Machine-learning estimates, not calculations

A fluorine interstitial neighboring a vanadium interstitial in low quartz (O$_2$Si) was studied in ML-HSE, where its binding energy (positive if they attract) (F_i(-1) + vanadium_i(+1) → F_i–vanadium_i(0)) equals 1.63 eV. Within ML-predicted HSE06, an O interstitial beside Lu in place of one Hf atom in polar orthorhombic HfO2 (remark: shallow levels aren't counted) is found to have a transition level above valence band (-1/-3) of 2.47 eV. Within ML-HSE06, a Nb atom occupying a Ge site next to a Mn interstitial in germanium is found to have a binding energy (positive if they attract) (Nb_Ge(+1) + Mn_i(0) + e⁻ → Nb_Ge–Mn_i(0)) of 0.96 eV. Vacancy-mediated Re diffusion in TiO2 (P42/mnm) (rutile, on Ti's site, paired with a vacancy of Ti, charge -1) was studied in ML-estimated r2SCAN, where its hopping barrier for long-range diffusion equals 2.44 eV. Within surrogate HSE06, the Ta-on-Al substitution paired with O occupying one As site at nearest-neighbour distance in zinc-blende AlAs (remark: shallow levels aren't counted) is found to have a transition level above valence band (+2/+1) of 0.26 eV. Within estimated HSE06, an iron atom at an interstitial site next to a hydrogen atom at an interstitial site in zircon, ZrSiO4 is found to have a neutral-state association energy of 1.88 eV. A complex of the O_i defect and the As_Zn substitutional defect at nearest-neighbour separation in crystalline InGaZnO4, with Ga and Zn ordered in rows was studied in surrogate HSE06, where its energy gain upon As_Zn(+3) + O_i(0) → As_Zn–O_i(+3) equals 0.11 eV. The Zn-on-Si substitution and Ga substituting for Si on neighbouring sites in beta-Si3N4 (P63/m) was studied in ML-HSE06, where its binding energy (positive if they attract) (Ga_Si(0) + Zn_Si(0) → Ga_Si–Zn_Si(0)) equals 0.39 eV. Within ML-HSE06, W occupying one Al site paired with the Re-on-Al substitution at nearest-neighbour distance in wurtzite AlN (P63mc) is found to have an energy lowering upon pairing, Re_Al(+1) + W_Al(+1) → Re_Al–W_Al(+2) of 0.02 eV. Vacancy-mediated Br_Si (V_Si partner) in TiSi2 (Fddd) (C54) was studied in estimated r2SCAN, where its migration barrier equals 1.03 eV. Within ML-HSE06, Si on In's site next to interstitial Li in bixbyite In2O3 is found to have an association energy for Si_In(+1) + Li_i(+1) → Si_In–Li_i(+2) of 0.1 eV. Diffusing Sb interstitials [-1] in rutile GeO2 was studied in surrogate r2SCAN, where its rate-limiting migration barrier equals 0.98 eV.